These calculated values have been blurred a little, so none is exact.

With the approximate r2SCAN with HSE06 band edges functional, the n-type Schottky barrier for the Ti2AlN/AlGaN2(0001) metal-semiconductor junction (remark: this method failed its lab check) works out to about 2.36 eV.
Result for substitutional S on the N site at the AlN/GaN(0001) interface (areal density 2.85 × 10¹⁴ cm⁻²), approximate HSE06 hybrid DFT level, energy change on moving the impurity from the main interface site to the N site in the bulk of GaN: 0.0 eV.
With approximate r2SCAN meta-GGA, the vacancy formation energy for Mo-vacancy-assisted migration of Mo-site Ta in bcc Mo (Im-3m, cubic) is 3.25 eV.
Within approximate PBE0, the (0/-2) level relative to the valence band maximum for the (H(i) + H(i)) complex in cubic MgO (Fm-3m, cubic) comes to 6.64 eV.
Property: VBO (In0.5Ga0.5P relative to AlAs); system: the junction between In0.5Ga0.5P and AlAs on In0.5Ga0.5P(001); approximate HSE06 with spin–orbit coupling value: 0.0 eV.
For Cu as an interstitial at the interface of InAs on GaSb(001) (1.33×10¹⁴ per cm²), we find the approximate r2SCAN meta-GGA E(solute at interface) − E(solute in bulk GaSb) to be -0.19 eV.
The binding energy Eb (positive = bound) for neutral pair from neutral constituents that approximate HSE06 hybrid DFT assigns to the (C(Si) + V(Si)) complex in beta-Si3N4 (remark: C_Si–v_Si can rearrange into a lower defect; v_Si can rearrange into a lower defect) is 3.13 eV.
We consider the (S(O) + Zn(Ga)) complex in β-Ga2O3 (C2/m, monoclinic), for which the approximate HSE06 hybrid DFT metastable (+1/0) level's depth below the conduction band minimum is about 2.1 eV.
